Ra2CuO2Cl (R-3m) by ML-r2SCAN+rVV10 -> predicted least direct gap with spin-orbit coupling 2.37 eV
Bi₂Sm₄Te₉ (No. 148) by ML-r2SCAN+rVV10 (remark: 4f levels left out) -> predicted least direct gap with spin-orbit coupling 0.84 eV
CsMo₂O₈Sb (No. 14) by ML-r2SCAN -> predicted least direct gap with spin-orbit coupling 3.08 eV
Ag₂AuBi₅O₁₁ (No. 127) by ML-r2SCAN -> predicted least direct gap with spin-orbit coupling 0.81 eV
CeClLuN₂ (No. 11) by ML-HSE06 -> predicted least direct gap with spin-orbit coupling 2.66 eV
AlF₆SrTl (No. 102) by ML-r2SCAN -> predicted least direct gap with spin-orbit coupling 5.26 eV
lanthanum(III) oxide (No. 1) by ML-HSE06 -> predicted least direct gap with spin-orbit coupling 4.99 eV
AsAuSe (No. 29) by ML-GW (G₀W₀@r2SCAN) -> predicted least direct gap with spin-orbit coupling 1.09 eV
B₅LiO₉Pb (No. 14) by ML-r2SCAN -> predicted least direct gap with spin-orbit coupling 4.75 eV
BaAgAuGeS4 (P-1) by ML-r2SCAN+rVV10 -> predicted least direct gap with spin-orbit coupling 1.25 eV
F₄FrI (No. 15) by ML-r2SCAN -> predicted least direct gap with spin-orbit coupling 3.66 eV
Na₂S₂SeZr (No. 12) by ML-HSE06 -> predicted least direct gap with spin-orbit coupling 2.61 eV